- Nb3W/a-SiO2 interface: ML-r²SCAN (remark: a learned potential made the glass) unrelaxed work of separation 2.31 J/m²
- Co(10-10)–monolayer α-In2Se3 (tetrahedral In down) interface: ML-r²SCAN+rVV10 unrelaxed work of separation 3.02 J/m²
- NaCdInSe3 (Cc): ML-r²SCAN+rVV10 bulk modulus 35.0 GPa
- Mn5B3 (I4/mcm), (3 1 0) surface: ML-r²SCAN surface energy 2.61 J/m2
- Sr2V6Zn2As5Au (P4/mmm), (1 1 2) surface: an ML model of the study of adsorption in HSE06+D4 (starting from r²SCAN's structures) adsorption energy of CO by HSE06+D4 -2.00 eV
- WRe/a-Al2O3 interface: ML-r²SCAN (remark: a learned potential made the glass; this method failed a lab check) effective work function 4.15 eV
- 69.3HfO2·11.7Nb2O5·19SnO2 glass: ML-r²SCAN+rVV10 (remark: a learned potential made the glass) density 7.85 g/cm³
- Hg2CdCaSe4 (I-42m): ML-r²SCAN+rVV10 mean lattice thermal conductivity with one isotope of each element at 300 K by the Boltzmann equation in r2SCAN 0.46 W/(m K)
- junction between Ge0.03125Si0.96875 and Si, strained to Si (110): ML-HSE06 + spin-orbit coupling (remark: this method failed a lab check) electron barrier from the first layer into the second 0.00 eV
- Y3Al3InSn2 (Cmmm): ML-r²SCAN predicted band gap 0.00 eV
- Hf3Zn2Sn3O14 (P2/c): ML-r²SCAN electronic permittivity 4.19
- Cs2Zr8Te4AuS4 (P4mm), (001) surface: ML-r²SCAN surface energy 0.26 J/m2
- Zr2WN2 (P4/nmm): ML-r²SCAN predicted band gap 0.00 eV
- NiCrTe4 (P2_1/c): ML-r²SCAN shear modulus 38.3 GPa
- LaAl2Ge2 (Pnma), (1 0 1) surface: ML-r²SCAN work function 3.43 eV
- BaBON (P2_1/c), Ba self-interstitial (Ba_i), optimal growth conditions for forming the defect: ML-r²SCAN with HSE06 band edges (remark: further charges may be stable) formation energy with Fermi level in mid gap 3.46 eV
- InGaP2(110) contacted by NiAl: ML-r²SCAN interface energy 1.18 J/m²
- junction between β-Al1.5In0.25Ga0.25O3 and β-Ga0.75Al1.25O3, strained to β-Al0.5Ga1.5O3 (−201): an ML model of a dielectric-dependent hybrid + spin-orbit coupling (remark: this method failed a lab check) electron barrier from the first layer into the second 0.04 eV
- BaBiGaO4 (P21/m): ML-r²SCAN bulk modulus 35.4 GPa
- SmTiO3Cl (C2/m): ML-r²SCAN mean lattice thermal conductivity with one isotope of each element at 300 K by the Boltzmann equation in r2SCAN 2.86 W/(m K)
- ScCo3B2 (P6/mmm): ML-r²SCAN predicted band gap 0.00 eV
- junction between GaSb0.75As0.25 and In0.125Al0.875As0.4375Sb0.5625, strained to InP (001): ML-HSE06 + spin-orbit coupling (remark: this method failed a lab check) hole barrier from the first layer into the second 0.54 eV
- Mo3SeS8 (P-1), S_Se + Se_S antisite pair, charge: 0: ML-r²SCAN+rVV10 energy to exchange two nearby atoms -0.08 eV
- LaZrNiAs3Pt4 (P4mm): ML-r²SCAN shear modulus 45.3 GPa